# Neural-network predictions

formula  symmetry  case  functional  remark  result
amorphous Sb11Se89  -  -  ML-r2SCAN with HSE06's shift  a learned potential made the glass; this method failed a lab check  predicted Tauc band gap 1.31 eV
amorphous As48Sn33Nb19 oxide  -  -  ML-r2SCAN+rVV10  a learned potential made the glass  Young's modulus 69 GPa
PdS$_2$ monolayer/Mo(110)  -  -  ML-r2SCAN+rVV10  -  unrelaxed separation energy per unit area 4.59 J m-2
magnesium telluride (MgTe)  P6$_3$mc  substitutional lithium on the magnesium site  ML-r2SCAN with HSE06 band edges  further charges may be stable  (0/−) CTL above the VBM 0.73 eV
WNiRh2  Pmmn  (001) surface  ML-r2SCAN  -  WF 4.92 eV
SrTa3O4  Ama2  -  ML-r2SCAN  -  E$_{form}$ -2.49 eV atom⁻¹
ZnAlAsS  R3m  -  ML-r2SCAN+rVV10, quasi-harmonic to first order  -  r2SCAN-calculated average linear thermal expansivity at room temperature 6.2 ppm/K
La5AuTe4  Immm  (011) surface  ML-r2SCAN+rVV10  -  WF 2.90 eV
Y3ScO6  Cmc21  Mg on Y's site  ML-HSE06  further charges may be stable  (0/−) CTL above the VBM 0.94 eV
Fr$_2$Ir$_3$Si$_{10}$  C2/m  (100) face  ML-r2SCAN  -  WF 2.80 eV
LiInGeTe$_4$  I$\bar{4}$  indium-on-germanium antisite defect  ML-r2SCAN+rVV10 with HSE06 band edges  further charges may be stable  (0/−) CTL above the VBM 0.13 eV
VCoSi/diamond(111)  -  -  ML-r2SCAN  -  interfacial energy 3.86 J m-2
Ta$_{0.6}$Ca$_{0.4}$O$_{1.9}$ deposited on Ga$_2$AsSb  -  -  ML-r2SCAN with hybrid band edges  a learned potential made the glass; this method failed a lab check  conduction-edge offset (insulator relative to the semiconductor) 2.20 eV
Pt$_3$Ba on top of HfSiO$_4$  -  -  ML-r2SCAN  a learned potential made the glass; this method failed a lab check  gate electrode EWF 3.86 eV
glassy Sb$_{32}$Te$_{40}$Se$_{28}$  -  -  ML-r2SCAN with HSE06's shift  a learned potential made the glass; this method failed a lab check  predicted Tauc band gap 0.78 eV
CsNaTcH$_9$  P$\bar{1}$  -  ML-r2SCAN  -  m$_e$* 2.8 m_0
MgIn2P2  P63/mmc  -  ML-r2SCAN  -  predicted E$_{gap}$ 0.45 eV
RbSrB$_3$O$_6$  C222$_1$  -  ML-r2SCAN  -  static relative permittivity 6.02
glassy Ge$_{35}$Ta$_{31}$Se$_{34}$  -  -  ML-r2SCAN+rVV10  a learned potential made the glass  energy of formation from the elements -0.35 eV atom⁻¹
RbBiNb$_2$O$_7$  Pmc2$_1$  -  ML-r2SCAN  without LO-TO splitting  highest phonon wavenumber at q = 0 (without LO–TO splitting) 924 cm⁻¹
Ba$_4$In$_2$Te$_2$Se$_5$  P4/mbm  neutral selenium monovacancy, Se-rich limit  ML-r2SCAN+rVV10  -  formation enthalpy 2.43 eV
Hf$_8$GeN$_3$  C2/m  -  ML-r2SCAN  -  direction-averaged coefficient of linear thermal expansion (CLTE) at room temperature 6.7 ppm/K
Hf2TiAgSe6  P-3m1  neutral Se vacancy, Se-rich  ML-r2SCAN+rVV10  -  formation enthalpy 2.95 eV
Y$_3$Hf$_4$Zn$_8$  C2/m  -  ML-r2SCAN  -  predicted E$_{gap}$ 0.00 eV